Within ML-r2SCAN, the a-SiO₂/a-HfO₂ interface with Sr–In oxide interlayer (cation ratio 50:50) (remark: a learned potential made the glass; this method failed a lab check; the HfO2 is largely crystalline) is found to have a threshold-voltage change (ΔV_TH) of -0.78 V.
Within ML-r2SCAN+rVV10, amorphous Fe81H13Al6 at 1.950 g/cm³ (remark: a learned potential made the glass) is found to have a modulus of elasticity of 141 GPa.
Within ML-DD-RSH-CAM, dysprosium incorporated on the gold sublattice in AuAlGeSe₄ in I-4 (remark: further charges may be stable; 4f levels left out) is found to have a transition level ε(+1/0) measured from the VBM of 1.5 eV.
monolayer PdS2 on Rh(111) was studied in ML-r2SCAN+rVV10, where its unrelaxed work of separation W_sep equals 2.1 J/m^2.
The (110) facet of BaNdAlO₄ in I4mm was studied in ML-r2SCAN (remark: 4f levels left out), where its ionization potential (IP) equals 5.3 eV.
Cs₃ZnCl₅ in I4/mcm was studied in ML-r2SCAN+U+rVV10 (remark: without LO-TO splitting), where its highest Γ-point phonon frequency equals 305 cm⁻¹.
Cu3Au(111) on InTaO4(−111) (wolframite structure) was studied in ML-r2SCAN+rVV10 (remark: this method failed a lab check), where its work of separation (WoS) equals 1.1 J/m^2.
Within ML-r2SCAN+rVV10, I4/m Hf5Te4(110) on Pm-3m YbPd(110) (remark: this method failed a lab check) is found to have a work of interfacial separation of 1.5 J/m^2.
Within ML-r2SCAN with HSE06 band edges, the LaGa₂/c-BN(001) metal-semiconductor junction (remark: this method failed a lab check) is found to have a Φ_Bn of 3.3 eV.
GaAs0.1875P0.8125/In0.875Ga0.125As on InP(001) was studied in ML-HSE06 + SOC (remark: this method failed a lab check), where its conduction band step from GaAs₀.₁₈₇₅P₀.₈₁₂₅ to In₀.₈₇₅Ga₀.₁₂₅As equals -0.5 eV.
The (100) facet of Si₁₈BiC₁₆As in Pm was studied in ML-r2SCAN, where its surface formation energy equals 1.7 J/m^2.
Cu₃Al(100) [Pmmn] on Ga₂O₃(0001) [R-3c] was studied in ML-r2SCAN+rVV10 (remark: this method failed a lab check), where its work of interfacial separation equals 1.5 J/m^2.
Within ML-r2SCAN+rVV10, CaTl2O4 in P-3m1 is found to have a formation energy from the elements of -1.5 eV/atom.
the Pd₂B/AlGaAs₂(001) metal-semiconductor junction was studied in ML-r2SCAN, where its interface energy E_int equals 0.6 J/m^2.
Within ML-r2SCAN+rVV10, P-3m1 Ge2Sb2Te5(0001) on Fm-3m Au(111) (remark: this method failed a lab check) is found to have a work of interfacial separation of 0.9 J/m^2.
The (212) surface of Hf2TiNbN in P4/mmm was studied in ML-RPBE, where its DFT (RPBE) adsorption energy for C* equals 0.1 eV.